melt-quenched amorphous Ga–Al–Si–O (16.5 at.% Ga, 14.2 at.% Al, 7.7 at.% Si and 61.5 at.% O) / ML-r²SCAN+rVV10 (remark: a learned potential made the glass) / mass density 3.80 g/cc
two-layer PdSeO3 slab / ML-r²SCAN+rVV10 (remark: this method failed a lab check) / separation work 0.408 J/m²
Cd2TeO5 [C2/c, no. 15] / ML-r²SCAN / bulk modulus K 132 GPa
I-42d CuAlS2(110) on Pnnm RuSb2(010) / ML-r²SCAN+rVV10 with HSE06 band edges / VBO (CuAlS2 relative to RuSb2) -0.62 eV